Learned estimates of DFT results for known or invented materials (not calculations):

strontium titanium aluminum oxide glass (Sr0.74Ti0.15Al0.11O1.205); ML-r2SCAN+rVV10 (remark: a learned potential made the glass); E-modulus: 61 GPa
S-Zr glass (8 at.% Zr, balance S); ML-r2SCAN+rVV10 (remark: a learned potential made the glass); E-modulus: 12.3 GPa